Machine-learning estimates, not calculations

At the ML-predicted r2SCAN level, vacancy-assisted Sr on Al sites (with V_Al) in charge state -4 in Al2O3 (θ-phase) shows a migration energy of 2.98 eV.
According to estimated HSE06, the -2 state of N(Si) diffusing via V(Si) in Si (Fd-3m) (diamond-cubic) has a migration energy of 2.22 eV.
At the surrogate HSE06 level, the Zr interstitial, q = +2 in zinc-blende ZnSe shows a rate-limiting migration barrier of 1.44 eV.
According to surrogate HSE06, diffusing Au interstitials [-1] in ZrO2 (P42/nmc) (tetragonal) has a migration enthalpy of 1.34 eV.
According to ML-estimated r2SCAN, Fe substituting Sn and migrating via a Sn vacancy with charge -5 in SnO2 (P42/mnm) (rutile) has a migration enthalpy of 2.03 eV.
According to surrogate r2SCAN, the +3 state of interstitial B in SiGe (F-43m) (ordered zinc-blende) has a kinetic barrier to long-range diffusion of 0.55 eV.
At the ML-HSE06 level, K on C moving with a neighbouring V_C carrying total charge -2 in SiC (3C) shows a rate-limiting migration barrier of 4.59 eV.
At the ML-estimated HSE06 level, the -1 state of Ta on the In site paired with a In vacancy in In2O3 (bixbyite) shows a migration barrier of 3.09 eV.